Calculated results with some random noise added

β-Ga2O3, Be on Ga's site next to Be on Ga's site by approximate HSE06 => binding energy (positive if they attract) (Be_Ga(-1) + Be_Ga(-1) → Be_Ga–Be_Ga(-2)) -0.38 eV
hexagonal La2O3, vacancy of La next to interstitial H by approximate HSE06 (remark: the host may rearrange around v_La–H_i(0); the host may rearrange around v_La(-1)) => complex binding energy, v_La(-1) + H_i(+1) → v_La–H_i(0) 1.31 eV
α-Al2O3, Ga in place of one Al atom paired with an O interstitial by approximate HSE06 => charge-conserving binding energy for Ga_Al(0) + O_i(+1) → Ga_Al–O_i(+1) -0.2 eV
romarchite (SnO), Na substituting for Sn beside N substituting for O by approximate HSE06 => reaction energy gain for N_O(-1) + Na_Sn(-1) → N_O–Na_Sn(-2) -1.05 eV
zinc-blende GaAs [F-43m], Si at a site normally held by Ga and the As monovacancy on neighbouring sites by approximate HSE06 (remark: Si_Ga–v_As(-1) can rearrange into a lower defect; Si_Ga–v_As can rearrange into a lower defect; v_As can rearrange into a lower defect) => fixed-charge binding energy (q = -1) 0.63 eV
quartz-type GeO2, vacancy of Ge next to a vacancy of O by approximate HSE06 (remark: v_Ge–v_O can rearrange into a lower defect; v_Ge can rearrange into a lower defect) => binding energy (Fermi level at the host's own trapped hole's level) 0.72 eV
beta-Si3N4, Ge_Si substitution paired with an oxygen atom at an interstitial site by approximate HSE06 (remark: the host may rearrange around Ge_Si–O_i(-2); the host may rearrange around O_i(-2)) => binding energy (positive if they attract) (Ge_Si(0) + O_i(-2) → Ge_Si–O_i(-2)) 0.27 eV
wurtzite AlN, carbon in place of one nitrogen atom next to a V_Al vacancy by approximate HSE06 (remark: C_N–v_Al(+2) can rearrange into a lower defect; C_N–v_Al(+2) may not be converged; C_N–v_Al can rearrange into a lower defect; v_Al can rearrange into a lower defect) => reaction energy gain for C_N(+1) + v_Al(+1) → C_N–v_Al(+2) 5.85 eV
zinc-blende InP, complex of S on the P site and interstitial H by approximate HSE06 => binding energy (positive if they attract) (between neutral defects) 0.15 eV
rhombohedral LaAlO3 [R-3c], Hf_Al-Si_Al complex by approximate HSE06 => binding energy of the complex formed via Hf_Al(+1) + Si_Al(+1) → Hf_Al–Si_Al(+2) -0.26 eV
polar orthorhombic HfO2, nearest-neighbor pair of Ti at a Hf site and F substituting for O by approximate HSE06 => binding energy (positive if they attract) (F_O(+1) + Ti_Hf(+1) → F_O–Ti_Hf(+2)) 0.12 eV
monoclinic ZrO2 [P21/c], Mg-on-Zr substitution paired with substitutional Mg on the Zr site at nearest-neighbour distance by approximate HSE06 => binding energy (positive if they attract) (Fermi level at the conduction band's bottom) -0.62 eV
zinc-blende SiGe [F-43m], arsenic on the silicon site next to a fluorine interstitial, an ordered alloy by approximate HSE06 (remark: As_Si–F_i(+2) can rearrange into a lower defect; F_i(+1) can rearrange into a lower defect; F_i can rearrange into a lower defect) => energy lowering upon pairing, As_Si(+1) + F_i(+1) → As_Si–F_i(+2) -0.37 eV
diamond cubic Si [Fd-3m], Au-on-Si substitution directly beside the Ge-on-Si substitution by approximate HSE06 => binding energy of the 0 complex -0.06 eV
wurtzite GaN, nearest-neighbour configuration of substitutional F on the N site and one P atom in place of a host N atom by approximate HSE06 => binding energy of the complex formed via F_N(0) + P_N(0) → F_N–P_N(0) 0.97 eV
ZnTe [F-43m], Cl in place of one Te atom beside Cl on the Te site by approximate HSE06 => complex binding energy for total charge +2 -0.31 eV